Machine-learning estimates (not simulated directly):

crystal & theory & remark & Φ_m,eff [eV] \\
\hline
a-Al2O3 covered by In3Al & ML-r²SCAN & a learned potential made the glass; this method failed a lab check & 3.9 \\
a-ZrO2 covered by crystalline Ni3Ru & ML-r²SCAN & a learned potential made the glass; this method failed a lab check & 4.5 \\
a-SiO2 covered by TiNi & ML-r²SCAN & a learned potential made the glass; this method failed a lab check & 3.9 \\
a-Al2O3 covered by Cu3Ti & ML-r²SCAN & a learned potential made the glass; this method failed a lab check & 4.0 \\
a-HfSiO4 covered by Y3Rh & ML-r²SCAN & a learned potential made the glass; this method failed a lab check & 3.7 \\
a-ZrO2 covered by crystalline NbZn & ML-r²SCAN & a learned potential made the glass; this method failed a lab check & 3.8 \\
a-ZrO2 covered by Ir3Ta & ML-r²SCAN & a learned potential made the glass; this method failed a lab check & 4.5 \\
a-HfSiO4 covered by crystalline SnPt & ML-r²SCAN & a learned potential made the glass; this method failed a lab check & 4.7 \\
a-Al2O3 covered by TiSc & ML-r²SCAN & a learned potential made the glass; this method failed a lab check & 3.5 \\
a-HfO2 covered by AgMo & ML-r²SCAN & a learned potential made the glass; this method failed a lab check & 3.9 \\
crystalline Hf3TaC4 on amorphous HfO2 & ML-r²SCAN & a learned potential made the glass; this method failed a lab check & 4.1 \\
a-ZrO2 covered by crystalline CoZrN2, interfacial oxygen 7 nm⁻² & ML-r²SCAN & a learned potential made the glass; this method failed a lab check & 4.4 \\
a-ZrO2 covered by crystalline CuRh, interfacial oxygen 4.5 nm⁻² & ML-r²SCAN & a learned potential made the glass; this method failed a lab check & 5.4 \\
a-HfO2 covered by BeTa, interfacial oxygen 4.5 nm⁻² & ML-r²SCAN & a learned potential made the glass; this method failed a lab check & 3.8 \\
a-HfO2 covered by crystalline YZrN2, interfacial oxygen 7 nm⁻² & ML-r²SCAN & a learned potential made the glass; this method failed a lab check & 3.6 \\
Sn3Sc on amorphous Al2O3 & ML-r²SCAN & a learned potential made the glass; this method failed a lab check & 3.9 \\